Machine-learning estimates, not calculations

Formula & Case & Functional & Stabilization energy of the pair in Ba_Hf(-2) + Re_Hf(-1) → Ba_Hf–Re_Hf(-3) [eV] \\
\hline
monoclinic HfO2 & one Ba atom in place of a host Hf atom paired with Re occupying one Hf site at nearest-neighbour distance & ML-predicted HSE06 & -0.14 \\